ML-r2SCAN predicts that ScMn4Ga8 [I4/mmm] has an absorptive part ε_2 of the complex permittivity for 633 nm light of 21.9. ML-r2SCAN predicts that Cu5AlBi2 [I4/mmm] has an absorptive part ε_2 of the complex permittivity for 633 nm light of 21.9. ML-r2SCAN predicts that W6Ni6C [Fd-3m] has an absorptive part ε_2 of the complex permittivity for 633 nm light of 30.6. ML-r2SCAN predicts that La2Ta7Si [P-4m2] has an absorptive part ε_2 of the complex permittivity for 633 nm light of 21.9. ML-r2SCAN predicts that YNi5Si3 [Pnma] has an absorptive part ε_2 of the complex permittivity for 633 nm light of 17.7. ML-r2SCAN gives Li2Pd4AuP3 [P-4m2] an absorptive part ε_2 of the complex permittivity for 633 nm light of 10.3. ML-r2SCAN gives Sr2Pd6GaBi [C2/m] an absorptive part ε_2 of the complex permittivity for 633 nm light of 18.1. ML-r2SCAN predicts that Ni8In2P [C2/m] has an absorptive part ε_2 of the complex permittivity for 633 nm light of 16.5. ML-r2SCAN predicts that HfPdCd [P-62m] has an absorptive part ε_2 of the complex permittivity for 633 nm light of 22.7. ML-r2SCAN gives Sr2RhIr3As4 [P-4m2] an absorptive part ε_2 of the complex permittivity for 633 nm light of 12.6. ML-r2SCAN gives Ba4Pt3Au [Pmm2] an absorptive part ε_2 of the complex permittivity for 633 nm light of 12.8. ML-r2SCAN predicts that Ba3TeAu [Cmmm] has an absorptive part ε_2 of the complex permittivity for 633 nm light of 4.6. ML-r2SCAN gives Ba2Au4In3Sn [P-4m2] an absorptive part ε_2 of the complex permittivity for 633 nm light of 17.4. ML-r2SCAN gives Ta2Mn15V3B6W20 [Cmmm] an absorptive part ε_2 of the complex permittivity for 633 nm light of 30.3. ML-r2SCAN predicts that Y2PtPd [P4/mmm] has an absorptive part ε_2 of the complex permittivity for 633 nm light of 10.0. ML-r2SCAN gives SrPtSn2 [Cmcm] an absorptive part ε_2 of the complex permittivity for 633 nm light of 13.5. ML-r2SCAN+rVV10 gives Ga6Sn8Te7Pt3S [R-3m] an absorptive part ε_2 of the complex permittivity for 633 nm light of 19.1. ML-r2SCAN predicts that Ca3Lu3Sn8Au2 [P-3] has an absorptive part ε_2 of the complex permittivity for 633 nm light of 23.5. ML-r2SCAN gives CaUIn6 [P4/mmm] an absorptive part ε_2 of the complex permittivity for 633 nm light of 23.8. ML-r2SCAN gives Sc3Zn13Pd12Au2 [I4/mmm] an absorptive part ε_2 of the complex permittivity for 633 nm light of 14.1. ML-r2SCAN gives Pt2AgSi [P-3m1] an absorptive part ε_2 of the complex permittivity for 633 nm light of 15.2. ML-r2SCAN predicts that EuV2Pt3 [Cmcm] has an absorptive part ε_2 of the complex permittivity for 633 nm light of 23.7. ML-r2SCAN gives Sr3Cu2Ag4 [C2/m] an absorptive part ε_2 of the complex permittivity for 633 nm light of 12.7.